Estimates for ideal, clean interfaces

We ran surrogate r2SCAN+rVV10 on cubic Mo3Si(100) grown on fcc Co(100) and found that its work of separation is 4.85 J m⁻².